amorphous Zn21Ge14Se65 by ML-r2SCAN with HSE06's shift (remark: a learned potential made the glass; this method failed a lab check) -> predicted Tauc gap 1.69 eV
90.1SiO2-9.9Ga2O3 glass (mol%) by ML-r2SCAN with HSE06's shift (remark: a learned potential made the glass; this method failed a lab check) -> predicted Tauc gap 5.64 eV
amorphous Ta83Mg14Hf3 oxide by ML-r2SCAN with HSE06's shift (remark: a learned potential made the glass; this method failed a lab check) -> predicted Tauc gap 4.71 eV
36.7Ta2O5-56.1MgO-7.2Al2O3 glass (mol%) by ML-r2SCAN with HSE06's shift (remark: a learned potential made the glass; this method failed a lab check) -> predicted Tauc gap 4.96 eV